Surrogate-model predictions

crystal & symmetry & system & theory & result \\
\hline
4H-carborundum & P6$_3$mc & Zr dopant on a C site adjacent to the vanadium interstitial & estimated DFT-HSE06 & binding energy of the complex (positive if bound) for Fermi energy at the conduction band edge 0.95 eV \\
HfO2 & Pca21 & Lu on Hf's site next to Y on Hf's site & surrogate DFT-HSE06 & binding energy of the complex (positive if bound) for $\mathrm{Lu_{Hf}}$[0] + $\mathrm{Y_{Hf}}$[0] → ($\mathrm{Lu_{Hf}}$–$\mathrm{Y_{Hf}}$)[0] 0.72 eV \\